Y2RhSb (Pnma), (0 0 1)-oriented surface by ML-DFT-r2SCAN -> surface energy σ 1.1 J m⁻²
BaAgTeF (P4/nmm), dysprosium atom occupying a silver lattice site by ML-r2SCAN+rVV10 with HSE06 band edges (remark: further charges may be stable; 4f levels left out) -> (+1/0) charge transition level above the VBM 1.8 eV
BaAlPd3Au7 (Pmn21) by ML-DFT-r2SCAN -> bulk resistivity at room temperature 20 micro-ohm cm
R-3m Bi4Se3(0001) on an Ia-3 Y2O3(110) substrate by ML-r2SCAN+rVV10 with HSE06 band edges (remark: this method failed a lab check) -> n-type Schottky barrier 3.3 eV
AgScCu15O8Al7Te32 (P1), (1 0 1)-oriented surface by ML-DFT-r2SCAN -> surface energy σ 0.2 J m⁻²
amorphous Si86Zr14 oxynitride with 54% N by ML-r2SCAN with HSE06's shift (remark: a learned potential made the glass; this method failed a lab check) -> predicted band gap energy by the Tauc method 3.8 eV
Ag3Ac2In3P6 (I-43m) by ML-DFT-r2SCAN -> bulk modulus B 68 GPa
Y2TiFe2Ni14P3 (Cmmm) by ML-DFT-r2SCAN -> rigidity modulus 81 GPa
a-SiO2/a-HfO2 interface with Pr–Tc oxide interlayer (cation ratio 75:25) by ML-DFT-r2SCAN (remark: a learned potential made the glass; this method failed a lab check; the HfO2 is largely crystalline) -> Vth change -0.49 V
BaHfxGe1−xO3 (x = 0.25)/PbSnO3 heterojunction on a (001) LaScO3 substrate by an ML model of a dielectric-dependent hybrid with spin–orbit coupling (remark: this method failed a lab check) -> conduction band lineup (second layer measured from the first layer) 0.2 eV
ZrBe3 (R-3m) by ML-DFT-r2SCAN -> bulk resistivity at room temperature 27 micro-ohm cm
Hf2B2N (R-3m) by ML-DFT-r2SCAN -> bulk modulus B 265 GPa
Hg-doped Ir at 700 K by ML-DFT-r2SCAN -> grain boundary segregation free energy -1.0 eV
monolayer PtTe2 on CuZn(110) by ML-r2SCAN+rVV10 with HSE06 band edges (remark: this method failed a lab check) -> n-type Schottky barrier 0.8 eV
MgSe2 (Pa-3), temperature: 300 by ML-DFT-r2SCAN -> isotope-pure κ_ph at T = 300 K, averaged over directions (BTE, r2SCAN) 7 W/(m·K)
Pm-3m NiAl(110) on a P6_3/mmc MoTe2(0001) substrate by ML-r2SCAN+rVV10 with HSE06 band edges (remark: this method failed a lab check) -> n-type Schottky barrier 0.4 eV
ordered Zr0.5Hf0.5Te0.5Se1.5 (Cmc2_1), for T = 300 K by ML-r2SCAN+rVV10 -> isotopically pure κ_ph 5 W/(m·K)
Pm-3m YAg(100) on a Pbcn Rh2O3(100) substrate by ML-r2SCAN+rVV10 with HSE06 band edges (remark: this method failed a lab check) -> n-type Schottky barrier 0.9 eV
CsPrS2 (R-3m) by ML-DFT-HSE06 (remark: 4f levels left out) -> predicted band gap 3.0 eV
AlN(0001) covered by Zr2Si by ML-r2SCAN with HSE06 band edges (remark: this method failed a lab check) -> n-type Schottky barrier 2.5 eV
glassy TaAlSiBiOx (Ta:Al:Si:Bi = 59:24:10:7) by ML-r2SCAN with HSE06's shift (remark: a learned potential made the glass; this method failed a lab check) -> predicted band gap energy by the Tauc method 4.7 eV
CuTiPb (Fmmm), (3 1 1)-oriented surface by ML-RPBE -> DFT-RPBE adsorption energy E_ads of O -2.0 eV
CoPd2Mn10 (Fmmm) by ML-DFT-r2SCAN -> plasma energy ħω_p 2.8 eV
CsSr(N3)3 (C2/c), cesium-on-nitrogen antisite defect by ML-DFT-HSE06 (remark: further charges may be stable) -> (0/-1) charge transition level above the VBM 3.5 eV